Surrogate-model predictions

crystal; symmetry; case; theory; result
wurtzite AlN; -; interstitial Lu atom carrying total charge +3; ML-predicted r2SCAN; rate-limiting migration barrier 1.57 eV
HfO2; Pca21; sodium at a hafnium site next to silicon at a hafnium site; ML-HSE06; binding energy associated with Na_Hf(0) + Si_Hf(0) → Na_Hf–Si_Hf(0) 1.49 eV
4H-SiC; P6₃mc, No. 186; Si-on-C antisite defect neighboring vanadium replacing C; ML-estimated hybrid DFT (HSE06); binding energy (positive if they attract) (between neutral defects) 0.22 eV
wurtzite GaN; P63mc; nearest-neighbour configuration of B on the Ga sublattice and a single Cu interstitial; estimated HSE06; binding energy (Fermi level at the valence band's top) 0.94 eV